Estimates, from a fitted model

For each compound: ML-estimated band gap energy [eV]; ML-estimated Debye temperature [K]; ML-estimated isotropic shear modulus [GPa]; ML-estimated melting temperature T_m [K]
SrTi3O7: 1.72 530 60 1900
GdBiMo2O9: 3.02 310 34 1400
Pb0.8Sr0.2O: 2.59 190 20 1200
NdSc0.99La0.01O3: 5.59 520 90 2500
NaMnNbS4: 1.63 270 20 1200
Sr2ScV3O11: 2.90 410 37 1500
Ce2CuSbO5: 2.23 340 45 1700
Sr0.18Cu0.82O: 1.01 330 37 1400
BaScAgO3: 3.44 340 46 1700
BiOCl0.79I0.21: 2.34 180 26 930
SrAg2GeSe4: 1.38 180 15 1100
Sr5Re3NO18: 2.89 300 31 1300
SrCr2S4: 1.42 340 37 1700
Y0.7Al0.3N: 2.88 530 80 2100
Ca4NaSb3O12: 4.46 530 70 1900
MoRe0.01S1.99: 1.84 310 39 1600